{"formula": "Hf3Lu4S12", "sg": "P6_3mc", "xc": "ML-r2SCAN", "isotopically pure average lattice thermal conductivity at 300 K (r2SCAN, BTE) [W/mK]": 2.4}
{"formula": "CuS7SiY3", "sg": "P6_3", "case": "temperature: 300", "xc": "ML-r2SCAN", "isotopically pure average lattice thermal conductivity at 300 K (r2SCAN, BTE) [W/mK]": 2.3}
{"formula": "Cu4MgSnGe2O8", "sg": "P2/m", "case": "temperature: 300", "xc": "ML-r2SCAN", "isotopically pure average lattice thermal conductivity at 300 K (r2SCAN, BTE) [W/mK]": 13}
{"formula": "Zn3SeS2", "sg": "Cc", "xc": "ML-r2SCAN", "isotopically pure average lattice thermal conductivity at 300 K (r2SCAN, BTE) [W/mK]": 19}
{"formula": "ZnTa2O6 (zinc tantalate)", "sg": "P321", "xc": "ML-r2SCAN", "isotopically pure average lattice thermal conductivity at 300 K (r2SCAN, BTE) [W/mK]": 5}
{"formula": "Na3Se6TiY2", "sg": "P-3m1", "xc": "ML-r2SCAN+rVV10", "isotopically pure average lattice thermal conductivity at 300 K (r2SCAN, BTE) [W/mK]": 2.7}
{"formula": "CaLaSbTe", "sg": "R3m", "case": "temperature: 300", "xc": "ML-r2SCAN+rVV10", "isotopically pure average lattice thermal conductivity at 300 K (r2SCAN, BTE) [W/mK]": 6}
{"formula": "Ag2Cu5F16Pd", "sg": "P2_1", "case": "at 300 K", "xc": "ML-r2SCAN+U", "lattice thermal conductivity κ_l in the absence of isotopic disorder [W/mK]": 1.0}